Machine-learning estimates (not simulated directly):

| Compound | Space group | Method | Longitudinal sound speed [km/s] |
|---|---|---|---|
| Lu6Sb2BiSe3 | C2/m | ML-r2SCAN+rVV10 | 3.8 |
| NpZn6Pd7PtAu2 | C2/m | ML-r²SCAN | 4.1 |
| Sc3Cu2Al3 | P-62m | ML-r²SCAN | 6.2 |
| Hf4Fe3Rh | R-3m | ML-r²SCAN | 4.5 |
| Y6CoGe2S14 | P3 | ML-r²SCAN | 5.2 |
| BaTiRh8C2 | P6/mmm | ML-r²SCAN | 5.3 |
| CoPdP4 | P2/m | ML-r²SCAN | 7.2 |
| Sc4Pd3Zn | P4/mmm | ML-r²SCAN | 5.0 |
| Sr6GeO8 | Fm-3m | ML-r²SCAN | 6.0 |
| BaSnSb2O8 | P-3 | ML-r²SCAN | 3.9 |
| Cs2Zn3S4 | Ibam | ML-r²SCAN | 3.8 |
| SrPt2GaAl | I4mm | ML-r²SCAN | 3.8 |
| Rh3C2S | P-3m1 | ML-r²SCAN | 5.7 |
| AgPd6Zn | P4/mmm | ML-r²SCAN | 4.4 |
| La4BiSb2P | P2/m | ML-r2SCAN+rVV10 | 4.1 |
| Cu5Al3 | C2/m | ML-r²SCAN | 5.7 |